Please note that all values here are machine-learned estimates of the indicated method's results, not actual calculations or measurements. Some random noise has been added.

The surrogate r2SCAN data give the segregation energy per atom (most stable interface position minus a position inside the semiconductor) for a single tin atom replacing Si in the interfacial region of La/Si(001) (remark: an idealized interface) as -0.6 eV.
When an interstitial chlorine atom in the interfacial region of HfZn2/Si(001) (remark: an idealized interface) is treated with surrogate r2SCAN, the bulk-to-interface segregation energy is about -1.5 eV.
The interfacial segregation energy for the V/Ge(001) heterointerface hosting substitutional silicon (remark: an idealized interface), according to surrogate r2SCAN, is about -0.2 eV.
Our surrogate r2SCAN estimate of the segregation energy per dopant atom for an interface between V3Ge and Si(111) containing the ruthenium interstitial (remark: an idealized interface) is -3.51 eV.
Estimated bulk-to-interface segregation energy for interstitial copper at the interface of TaGe2 on Ge(111) (remark: an idealized interface) (surrogate r2SCAN): about -1.3 eV.
Modelling the C_Si substitutional defect at the boundary between Si(001) and a film of amorphous In0.8Nb0.2O1.7 (remark: an idealized interface; a learned potential made the glass) with surrogate r2SCAN, one finds that the dopant segregation energy (best interface site relative to the semiconductor interior, negative if the interface is preferred) is about -0.9 eV.
With the surrogate r2SCAN functional, the interfacial segregation energy (energy at the preferred interface site, taking the semiconductor interior as zero) for an interface between VGe2 and Si(110) containing one niobium atom in an interstitial position (remark: an idealized interface) works out to -2.81 eV.
